{"compound": "indium phosphide/Ga0.75Al0.25Sb heterostructure on a (001) GaSb substrate", "method": "ML-HSE06+SOC", "remark": "this method failed a lab check", "CBM of Al0.25Ga0.75Sb relative to InP [eV]": 0.66}
{"compound": "melt-quenched amorphous 33.3La2O3-18.8Nb2O5-18.8Na2O-29.1GeO2 (mol%)", "method": "ML-r2SCAN+rVV10", "remark": "a learned potential made the glass", "density [g cm⁻³]": 5.11}
{"compound": "Ca3Nb3WO13", "space_group": "P-1", "method": "ML-r2SCAN+U", "estimated band gap Eg [eV]": 1.35}
{"compound": "B3Mg22Pb2Tc2Te24", "space_group": "#121", "system": "zirconium-for-boron substitution", "method": "ML-DD-RSH-CAM", "remark": "further charges may be stable", "acceptor ionization energy (-/0) [eV]": 1.71}
{"compound": "PdSn4 on cadmium sulfide (000-1)", "method": "ML-DFT (r2SCAN)", "interfacial energy [J m-2]": 0.47}
{"compound": "melt-quenched amorphous As37Si12S41Ge10", "method": "ML-hybrid DFT (HSE06)", "remark": "a learned potential made the glass", "estimated Eg excluding tail states [eV]": 2.36}
{"compound": "(10-10) BaNiO3 surface", "space_group": "#194", "method": "ML-RPBE", "OH adsorption energy using the revised PBE functional of Hammer, Hansen and Nørskov [eV]": 1.49}
{"compound": "B36CaSc17", "space_group": "#166", "method": "ML-DFT (r2SCAN)", "incompressibility [GPa]": 190}
{"compound": "Cu3LaSe3", "space_group": "#162", "system": "neutral copper monovacancy, Cu-rich", "method": "ML-DFT (r2SCAN)", "defect formation enthalpy ΔHf [eV]": -0.18}
{"compound": "potassium tantalate/sodium antimonate heterostructure on a (001) LaInO3 substrate", "method": "an ML model of a dielectric-dependent hybrid+SOC", "remark": "this method failed a lab check", "VBM of KTaO3 relative to NaSbO3 [eV]": 0.33}
{"compound": "melt-quenched amorphous As16Ga14Te43Se27", "method": "an ML model of a learned potential", "density [g cm⁻³]": 5.10}
{"compound": "Al2Mg4Se3Te4", "space_group": "#160", "system": "tellurium monovacancy, in the growth environment that most promotes this defect", "method": "ML-r2SCAN+rVV10 with HSE06 band edges", "remark": "further charges may be stable", "defect formation energy with EF halfway between the VBM and CBM [eV]": 1.85}
{"compound": "Cr7IrNd8O24", "space_group": "#2", "method": "ML-r2SCAN+U", "hole mass [m0]": 5.8}
{"compound": "SrMoO3(SeO3)", "space_group": "P-1", "system": "temperature: 300", "method": "ML-DFT (r2SCAN)", "isotopically pure average lattice thermal conductivity at 300 K (r2SCAN, BTE) [W/m-K]": 1.83}
{"compound": "melt-quenched amorphous Ga18Te74Se8", "method": "ML-r2SCAN+D3", "remark": "a learned potential made the glass", "estimated Eg excluding tail states [eV]": 0.94}
{"compound": "amorphous alumina with a crystalline ScMoC2 metal gate, interfacial oxygen 4.5 nm⁻²", "method": "ML-DFT (r2SCAN)", "remark": "a learned potential made the glass; this method failed a lab check", "effective workfunction Φ_eff [eV]": 3.98}